Estimated by a model fitted to DFT

## zinc-blende InP (space group F-43m), interstitial Mn next to interstitial O
surrogate hybrid DFT (HSE06) results
remark: shallow levels aren't counted
(0/+) charge transition level above the VBM: 1.14 eV

## monoclinic zirconia, interstitial Si (Si$_{\mathrm{i}}$) diffusion, q=+2
ML-estimated DFT (r2SCAN) results
migration barrier: 2.56 eV

## tetragonal rutile tin dioxide, complex formed by F at the O position and Fe in an interstitial position
ML-predicted hybrid DFT (HSE06) results
binding energy for p-type limit, E$_F$ = E$_v$ (positive means attraction): -1.15 eV

## hexagonal lanthanum oxide, interstitial As (As$_{\mathrm{i}}$) diffusion, q=+5
ML-estimated hybrid DFT (HSE06) results
migration barrier: 2.06 eV

## InGaZnO4 (space group P2/m), W on In's site next to Y on Zn's site, an ordered alloy
ML-estimated hybrid DFT (HSE06) results
remark: shallow levels aren't counted
(2+/3+) charge transition level below the CBM: 0.66 eV

## 4H-silicon carbide, interstitial Ca (Ca$_{\mathrm{i}}$) diffusion, q=+2
surrogate hybrid DFT (HSE06) results
migration barrier: 2.37 eV

## zinc-blende aluminum arsenide, interstitial Ta (Ta$_{\mathrm{i}}$) diffusion, q=-1
surrogate hybrid DFT (HSE06) results
migration barrier: 1.73 eV

## beta-silicon nitride (space group P6$_3$/m), complex formed by Sb at the Si position and a N vacancy defect
ML-hybrid DFT (HSE06) results
binding energy for Sb$_{\mathrm{Si}}^{-}$ + v$_{\mathrm{N}}^{3-}$ ⇌ (Sb$_{\mathrm{Si}}$-v$_{\mathrm{N}}$)$^{4-}$ (positive means attraction): 2.3 eV